Compound	Symmetry	Functional	Cell volume per atom [Å^3/atom]
Sr3RuO5	P-1, No. 2	ML-DFT-r2SCAN	15
Ca3CdTe4	P1, No. 1	ML-r2SCAN+rVV10	35
Zn8CoNiOs6	P6/mmm	ML-DFT-r2SCAN	14
ZrTi3Pt7TcF32	Cm, No. 8	ML-r2SCAN+rVV10	14
Tm3Rh2Ge2	Pbcm, No. 57	ML-DFT-r2SCAN	20
Y4Sb3Te6N3	I4/mmm, No. 139	ML-optB86b-vdW	25
Rb2CuMnCl6	C2/m, No. 12	ML-DFT-r2SCAN	25
K2LiScBr6	P21/c	ML-r2SCAN+rVV10	28
TlZn4Al7S16	P2/m, No. 10	ML-DFT-r2SCAN	20
CrTiN2	I41/amd, No. 141	ML-revTPSS	9.0
Hf4Mg2Ga3Cu6Si9Pt12	P-1, No. 2	ML-DFT-r2SCAN	15
KInSn4S10	C2/m	ML-r2SCAN+rVV10	25
Sr2BiAlS5	Cmc21, No. 36	ML-DFT-r2SCAN	25
Sb2C3	P-62m, No. 189	ML-DFT-r2SCAN	20
CaH2	Pbca, No. 61	ML-r2SCAN+rVV10	12
Sr3LaNb3O12	R3m, No. 160	ML-DFT-HSE06	14
Au2HfTeS2	C2/m	ML-DFT-r2SCAN	25
K2MgIn4Cu4As2O16	P-1, No. 2	ML-r2SCAN+U	13
Mo2Rh6Si	P-6m2, No. 187	ML-DFT-r2SCAN	14
NaGdMgSiO4F2	I41/acd, No. 142	ML-DFT-HSE06	12
TlSn2Br5	I4/mcm, No. 140	ML-r2SCAN+rVV10	31
Pd4Au3Pb	Fmmm, No. 69	ML-DFT-r2SCAN	17
VNiPt4	C2/m, No. 12	ML-DFT-r2SCAN	14
Sr2ZrNbPd6	P4/mmm, No. 123	ML-DFT-r2SCAN	20
YZrRh	P-62m, No. 189	ML-DFT-r2SCAN	22
V3MoPd15Se16S3	F-43m	ML-DFT-r2SCAN	22
DyAu4Ga6	P-6m2	ML-DFT-r2SCAN	19
MoNSOF5	Pnma	ML-r2SCAN+rVV10	14
In2Co3Ge3S2	Cm, No. 8	ML-DFT-r2SCAN	17
Ba24CrGe7O40	I-4m2, No. 119	ML-DFT-r2SCAN	18
NbMnNi6	P4/mmm, No. 123	ML-DFT-r2SCAN	12
AgYS2	P63/mmc, No. 194	ML-DFT-r2SCAN	25